Approximate values from a learned model.

With an ML model of the study of adsorption in HSE06+D4 (starting from r²SCAN's structures), we obtain for orthorhombic YBi₂AgO₄Br₂ (010) in Cccm a HSE06-D4 adsorption energy of CO of -0.54 eV.

With an ML model of the study of adsorption in HSE06 (starting from r²SCAN's structures), we obtain for orthorhombic Bi₂B₄O₉ (001) in Pbam a ΔE_ads(COOH) at the HSE06 level of 0.51 eV.

With ML-r2SCAN, we obtain for rhombohedral Ti₂Ni₃Ge (01-12) in R-3 an energy of adsorption of NH₂ (r²SCAN meta-GGA) of -1.64 eV.

Calculations on trigonal Sr₃TaO₅ (0001) in P-3 with ML-r2SCAN yield an E_ads(H) from r2SCAN of -0.75 eV.